Values estimated by a neural network for possibly hypothetical materials

ML-DFT-r2SCAN predicts that Ag₂Ir₂HfSn₃ intermetallic [Cm] has a formation enthalpy of -0.31 eV/atom.
ML-DFT-r2SCAN predicts that La5Al2As [I4/mcm] has a formation enthalpy of -0.63 eV/atom.
ML-DFT-r2SCAN predicts that Sr2Pt2Sn [P4/mbm] has a formation enthalpy of -0.84 eV/atom.
ML-r2SCAN+rVV10 gives Cs10Mg7Zn3P10 [P-4m2] a formation enthalpy of -0.69 eV/atom.
ML-DFT-r2SCAN predicts that Pt₃ScAu₁₂ intermetallic [Ima2] has a formation enthalpy of -0.18 eV/atom.
ML-r2SCAN+U predicts that copper tantalum niobium oxide (CuTa₁₆Nb₇O₄₈) [P1] has a formation enthalpy of -2.90 eV/atom.
ML-DFT-r2SCAN predicts that VPdSn intermetallic [Pnma] has a formation enthalpy of -0.32 eV/atom.
ML-DFT-r2SCAN gives ZnMgAl2 [P42/nnm] a formation enthalpy of 0.02 eV/atom.
ML-r2SCAN+rVV10 predicts that Cs₃Rb₉Br₈Cl₄ [I4/mmm] has a formation enthalpy of -2.08 eV/atom.
ML-DFT-r2SCAN gives GdNaBa28Te6Se24 [Pm] a formation enthalpy of -2.23 eV/atom.
ML-DFT-r2SCAN predicts that CHf₄ [P2₁/m] has a formation enthalpy of -0.45 eV/atom.
ML-vdW-DF3-opt2 gives LiMn10Te14 [Ibam] a formation enthalpy of -0.07 eV/atom.
ML-DFT-r2SCAN predicts that La₄FeCo₃P₄N₂ [Cm] has a formation enthalpy of -1.16 eV/atom.
ML-DFT-r2SCAN gives HfMnZn₁₇ intermetallic [Cmmm] a formation enthalpy of -0.06 eV/atom.
ML-DFT-r2SCAN predicts that potassium palladium fluoride (KPdF₅) [P2₁2₁2₁] has a formation enthalpy of -2.02 eV/atom.
ML-DFT-r2SCAN predicts that Co₂NiRh intermetallic [I4/mmm] has a formation enthalpy of 0.01 eV/atom.
ML-r2SCAN+rVV10 gives barium magnesium sulfide (Ba₂MgS₃) [Pnma] a formation enthalpy of -2.20 eV/atom.
ML-DFT-r2SCAN predicts that Pd5Ga3 [Pbam] has a formation enthalpy of -0.63 eV/atom.
ML-r2SCAN+rVV10 gives BaGdAgSeS₂ [Cmcm] a formation enthalpy of -1.87 eV/atom.
ML-DFT-r2SCAN predicts that Y3AgZn3 [C2/m] has a formation enthalpy of -0.34 eV/atom.
ML-DFT-r2SCAN predicts that Cu2GeO3 [P1] has a formation enthalpy of -1.07 eV/atom.
ML-DFT-r2SCAN predicts that Yb₃Zn₁₁ intermetallic [Immm] has a formation enthalpy of -0.32 eV/atom.
ML-r2SCAN+rVV10 gives Nb3Al3In2Co8 [R-3m] a formation enthalpy of -0.24 eV/atom.
ML-r2SCANh gives lanthanum gallium aluminum oxide (LaGa₂₈Al₃O₄₈) [P1] a formation enthalpy of -2.26 eV/atom.